At the ML-r²SCAN level, the (01-18) surface of MgCdO2 in R-3m (from the bulk band edges) shows an ionization potential of 5.27 eV. According to ML-r²SCAN, the (0001) face of Ba3SrNb2O9 in P63/m (from the bulk band edges) has an ionization potential of 3.48 eV. At the ML-HSE level, the (010) surface of SiSeS in Ima2 (from the bulk band edges) shows an ionization potential of 6.51 eV. At the ML-r²SCAN+rVV10 level, the (0001) surface of K5AuAs2 in P63/mmc (from the bulk band edges) shows an ionization potential of 1.93 eV. According to ML-HSE, the (101) face of ZnMnCl4 in P21/c (from the bulk band edges) has an ionization potential of 8.15 eV. At the ML-HSE level, the (001) face of Ta3Al2GaO12 in C2 (from the bulk band edges) shows an ionization potential of 8.53 eV. According to ML-r²SCAN+U, the (0001) face of MgFe2O(BO3)2 in R32 (from the bulk band edges) has an ionization potential of 6.27 eV. According to ML-r²SCAN+rVV10, the (11-1) face of PdGeS3 in C2/m (from the bulk band edges) has an ionization potential of 6.09 eV.